Properties predicted by machine learning for materials that may not exist.

We ran ML-r2SCAN meta-GGA on the (31-2) surface plane of monoclinic Sc3FeSi3 [C2/m] and found that its work function is 3.9 eV.

We ran ML-r2SCAN meta-GGA on Hg3AsS4Br [P63mc] and found that its static dielectric constant is 16.

When β-AlIn0.25Ga0.75O3/β-Al1.5In0.5O3, coherently strained to (001)-oriented β-AlGaO3 is calculated with an ML model of a dielectric-dependent hybrid+SOC (remark: this method failed a lab check), the hole barrier from the first layer into the second is 0.1 eV.

We ran ML-r2SCAN meta-GGA on the (321) surface plane of cubic Sr4MnSn3O12 [Im-3m] (from the bulk band edges) and found that its ionization potential is 5.9 eV.

When the (102) surface plane of tetragonal ScGeSe [P4/nmm] is calculated with an ML model of the study of adsorption in HSE06+D4 (starting from r2SCAN+rVV10's structures), the adsorption energy of H by HSE06+D4 is -0.1 eV.

We ran ML-r2SCAN meta-GGA on SrLa3ZnGa4NiPd2 [R3m] and found that its bulk modulus is 62 GPa.

When a VN (100) [Fm-3m]/Sr3SiO5 (100) [P4/ncc] stack is calculated with ML-r2SCAN+rVV10 (remark: this method failed a lab check), the work of separation is 0.8 J/m².

When a neutral Ti vacancy defect (v_Ti) in tetragonal TiWO4 [P4212] (Ti-rich growth conditions) is calculated with ML-r2SCAN+U, the formation energy is 5.0 eV.